BaCu2Se2(001)/CaSb2O6(10-12) interface / ML-r²SCAN+rVV10 with HSE06 band edges / valence band offset ΔEv (positive if lower in the substrate): 3.76 eV
P6/mmm HfB2(10-11) on F-43m GaSb(100) / ML-r²SCAN+rVV10 with HSE06 band edges (remark: this method failed a lab check) / Schottky barrier height for electrons: 0.61 eV
IrCuZn2 in I4/mmm, Vac_{Zn}[0] defect, Zn-rich / ML-r2SCAN meta-GGA / energy of formation: 1.19 eV
a-Hf0.46Si0.24Al0.16Mg0.14O1.78 / ML-r²SCAN with HSE06's shift (remark: a learned potential made the glass; this method failed a lab check) / predicted optical band gap Eg from the Tauc plot: 5.86 eV
Y3SbTe3 in R3c / ML-r2SCAN meta-GGA / bulk modulus K: 52 GPa
Co3Mo on amorphous HfO2 with 7 O/nm² between them / ML-r2SCAN meta-GGA (remark: a learned potential made the glass) / rigid work of separation: 2.64 J/m2
MgHg3Se4 in I-42m / ML-HSEsol / εs: 16.5
Mg4CoO5 in Immm, (010) surface / an ML model of the study of adsorption in HSE06 (starting from r²SCAN+rVV10's structures) / HSE06 ΔE_ads(H): 0.98 eV
Pt, dilute Zr impurity / ML-r2SCAN meta-GGA / enthalpy of dissolution of the solute from its elemental form: -4.37 eV
Mo(110)/phosphorene monolayer junction / ML-r²SCAN+rVV10 / unrelaxed W_sep: 4.83 J/m2
KBaPb2Hf2TiTaS12 in P-1, Vac_{Ba} defect, in the growth that favours it most / ML-r²SCAN+rVV10 with HSE06 band edges (remark: further charges may be stable) / defect formation energy at mid-gap: 1.26 eV
Na3Cr3GeO8 in R-3m, (10-17) facet / ML-r²SCAN+U / specific surface energy: 1.16 J/m2
C12H11CuTa2N3O2 in P-1 / ML-r²SCAN+rVV10 / ΔEf: -0.27 eV per atom
Pt5Ir4 in Pm-3m / ML-r2SCAN meta-GGA / elastic shear modulus: 121 GPa
Mo2S3 on GaN(0001) / ML-r2SCAN meta-GGA / energy per unit interface area: 1.60 J/m2
Sc4Te2I3 in P-3m1, (0001) facet / ML-r²SCAN+rVV10 / WF: 3.63 eV